formula	symmetry	theory	estimated E$_{g}$^dir [eV]
GaRb$_{2}$Br$_{5}$	No. 107	ML-r2SCAN+rVV10	3.45
CsGeBiTe$_{3}$	No. 11	ML-r2SCAN+rVV10	1.04
LiRhP2O7	P21	ML-DFT-HSE06	3.73
Ge$_{2}$H$_{6}$N$_{10}$	No. 2	ML-DFT-HSE06	5.09
C$_{14}$H$_{24}$I$_{3}$CoN$_{4}$	No. 2	ML-DFT-HSE06	2.89
Bi$_{2}$Am$_{3}$BO$_{9}$	No. 40	ML-DFT-r2SCAN	0.48
Tl4PbSe3	I4/mcm	ML-r2SCAN+rVV10	0.40
Rb4Cu2BiAs	Amm2	ML-DFT-HSE06	1.80